Approximate values from a learned model for real and hypothetical materials (not calculations).

HfFeSi3 [Cmmm] by ML-r²SCAN → volume per atom 15 Å³/atom
La2Ru2Zn [Immm] by ML-r²SCAN → volume per atom 22 Å³/atom
Dy2Se2S [Pnma] by ML-r²SCAN → volume per atom 24 Å³/atom
Cs16LiNi7Te40 [Cmcm] by ML-r2SCAN+rVV10 → volume per atom 37 Å³/atom
ScNbN [P4/nmm] by ML-r²SCAN → volume per atom 14 Å³/atom
Ga12Ge2Sb6P [Cm] by ML-r2SCAN+rVV10 → volume per atom 25 Å³/atom
ZnAl2Zr6O9 [R3m] by ML-r²SCAN → volume per atom 13 Å³/atom
CuZnGe [P4/nmm] by ML-r²SCAN → volume per atom 15 Å³/atom
Y3Pt4Zn2 [C2/m] by ML-r²SCAN → volume per atom 20 Å³/atom
Ni4GaV7 [P-43m] by ML-r²SCAN → volume per atom 12 Å³/atom
Fe4Zn4Ga [I4/mmm] by ML-r²SCAN → volume per atom 13 Å³/atom
FeSn2As3 [Cmcm] by ML-GGA-PBEsol → volume per atom 21 Å³/atom